## Hg0.5Cd0.5Te/GaAs0.1875Sb0.8125 on InSb(001)
ML-HSE06 + spin-orbit coupling results
remark: this method failed a lab check
barrier height for holes going from Hg0.5Cd0.5Te to GaAs0.1875Sb0.8125: -0.56 eV

## Nd3Zr4ScSiGeIr (R3m)
ML-r2SCAN results
remark: 4f levels left out
predicted E_gap: 0.00 eV

## Hg0.625Mg0.375Se0.125Te0.875/HgMgTe (Hg fraction 0.125), (001) orientation, at the in-plane lattice constant of CdTe
ML-HSE06 + spin-orbit coupling results
remark: this method failed a lab check
barrier height for holes going from Hg0.625Mg0.375Se0.125Te0.875 to Hg0.125Mg0.875Te: 0.55 eV

## bromine in copper at 650 K
ML-r2SCAN results
ΔG_seg (bulk → GB): -1.13 eV

## Ge (001) covered by TiB2
ML-r2SCAN with HSE06 band edges results
remark: this method failed a lab check
n-type SBH: 0.56 eV

## Ba2Ca2ZrO6 (C2/m), (001) facet
an ML model of the study of adsorption in HSE06 (starting from r2SCAN's structures) results
energy of hydrogen adsorption with the Heyd–Scuseria–Ernzerhof (HSE06) functional: 0.52 eV

## Nd2ThAs3 (P-1)
ML-r2SCAN+rVV10 results
plasma frequency: 3.72 eV

## LaNiZn4Ge2 (R-3m), (10-14) facet
ML-r2SCAN results
electron work function: 3.90 eV

## cubic Ge (111) on a tetragonal BaSrTi2O6 (110) [perovskite (100)] substrate
ML-r2SCAN+rVV10 with HSE06 band edges results
barrier height for holes going from Ge to BaSrTi2O6: 3.03 eV

## Sr2PdCu2 (C2/c)
ML-r2SCAN results
resistivity ρ at 300 K: 21.4 μΩ-cm

## TaV2In2Ni2 (C2)
ML-PBEsol results
resistivity ρ at 300 K: 129 μΩ-cm

## Sr2H3F (P-3m1), at 300 K
ML-r2SCAN results
isotope-pure lattice thermal conductivity (LTC): 3.3 W/m·K

## amorphous SiAlYON (26.5 at.% Si, 10.3 at.% Al, 2.8 at.% Y, 36.3 at.% O and 24.2 at.% N)
ML-r2SCAN+rVV10 results
remark: a learned potential made the glass
mass density ρm: 3.03 g/cc

## Na8N2S (I41md), Na vacancy, at the chemical potential limit most favorable to the defect
ML-r2SCAN with HSE06 band edges results
remark: further charges may be stable
formation energy with the Fermi level at midgap: 0.80 eV

## HfTaAs (C2/m)
ML-r2SCAN results
modulus of rigidity: 87 GPa

## Zn4In3AgO9 (P63/mmc)
ML-HSE06 results
electronic contribution to the dielectric constant: 4.04